Surrogate-model predictions

{"formula": "beta-Si3N4", "case": "Zn_Si-O_i", "xc": "ML-HSE06", "remark": "shallow levels aren't counted", "E(0/-) - E_VBM [eV]": 0.82}
{"formula": "monoclinic ZrO2", "sg": "P21/c", "case": "Fe on Zr's site next to Si on Zr's site", "xc": "ML-estimated HSE06", "remark": "shallow levels aren't counted", "E(2-/3-) - E_VBM [eV]": 5.08}
{"formula": "beta-Ga2O3", "sg": "No. 12", "case": "Sn_Ga-Ga_i", "xc": "ML-estimated HSE06", "remark": "shallow levels aren't counted", "E(4+/2+) - E_VBM [eV]": 3.1}
{"formula": "h-BN", "sg": "P63/mmc", "case": "Mg on B's site next to interstitial Cr", "xc": "ML-estimated HSE06", "remark": "shallow levels aren't counted", "E(2+/+) - E_VBM [eV]": 0.07}